According to ML-DFT (r2SCAN), MgCoSn in P-3m1 has a DOS at E_F with SOC of 0.413 per eV per atom.

At the ML-DFT (r2SCAN) level, PtRh2Zn6 in Fmmm shows a formation energy E_f calculated with spin–orbit coupling (SOC) of -0.37 eV/atom.

At the ML-DFT (r2SCAN) level, PtSrGa in P4/nmm shows an absorptive part of the interband relative permittivity at 0.75 eV of 23.1.

At the ML-r²SCAN+rVV10 level, an orthorhombic Pd3S (001)/hexagonal MoSe2 (0001) stack shows a closest atomic contact across the interface of 2.46 Å.

At the ML-r²SCAN + spin-orbit coupling level, Ba3NbTeS4I5 in P-1 shows a valence-band spin-splitting coefficient α of 0.0000 eV Å.

According to ML-r²SCAN+rVV10, Ba4Ge2Sb2SeO6 in I4mm has a formation energy E_f calculated with spin–orbit coupling (SOC) of -2.15 eV/atom.

According to ML-DFT (r2SCAN), Ti8MnZnAu2 in P4/mmm has a lowest of the three principal unscreened plasma energies of 1.73 eV.

At the ML-DFT (r2SCAN) level, Pd2Rh3Zn3 in Immm shows a bare conduction-electron plasma energy E_p of 4.33 eV.